Surrogate-model predictions

monoclinic hafnia (space group P21/c), (Mn_i–Li_i) defect complex / estimated HSE06 (remark: shallow levels aren't counted) / transition level below conduction band (+1/0) 1.62 eV